Machine-learning estimates, not calculations

We ran ML-r2SCAN+rVV10 on zinc germanium arsenide (110) [I-42d] deposited on strontium chloride (110) [Fm-3m] and found that its work of separation per unit area is 0.3 J/m^2.
When ruthenium aluminide (110) [Pm-3m] deposited on Co$_2$MnSn(100) [Fm-3m] is calculated with ML-r2SCAN+rVV10, the work of separation per unit area is 4.39 J/m^2.
We ran ML-r2SCAN+rVV10 on boron arsenide (110) [F-43m] deposited on calcium sulfide (100) [Fm-3m] and found that its work of separation per unit area is 0.36 J/m^2.
When diyttrium carbide (0001) [R-3m] deposited on tantalum diboride (0001) [P6/mmm] is calculated with ML-r2SCAN+rVV10, the work of separation per unit area is 4.08 J/m^2.
We ran ML-r2SCAN+rVV10 on titanium diboride (10-11) [P6/mmm] deposited on NbIr(101) [P4/mmm] and found that its work of separation per unit area is 4.35 J/m^2.
When barium aluminate (0001) [P6$_3$22] deposited on CuPN$_2$(100) [I-42d] is calculated with ML-r2SCAN+rVV10, the work of separation per unit area is 1.95 J/m^2.
When yttrium dihydride (111) [Fm-3m] deposited on lutetium niobate (110) [C2/c] is calculated with ML-r2SCAN+rVV10 (remark: this method failed a lab check: work of separation), the work of separation per unit area is 0.99 J/m^2.
When tin monosulfide (100) [Pnma] deposited on bismuth oxyselenide (103) [I4/mmm] is calculated with ML-r2SCAN+rVV10, the work of separation per unit area is 0.51 J/m^2.
When copper germanium telluride (101) [Imm2] deposited on Pm(0001) [P6$_3$/mmc] is calculated with ML-r2SCAN+rVV10, the work of separation per unit area is 2.28 J/m^2.
When YGe(001) [Cmcm] deposited on CoSn(10-10) [P6/mmm] is calculated with ML-r2SCAN+rVV10, the work of separation per unit area is 2.35 J/m^2.
When CoSn(10-10) [P6/mmm] deposited on zinc oxide (10-10) [P6$_3$mc] is calculated with ML-r2SCAN+rVV10 (remark: this method failed a lab check: work of separation), the work of separation per unit area is 1.53 J/m^2.
When Ba$_3$SnO(110) [Pm-3m] deposited on lanthanum tantalate (001) [P2$_1$/c] is calculated with ML-r2SCAN+rVV10 (remark: this method failed a lab check: work of separation), the work of separation per unit area is 1.09 J/m^2.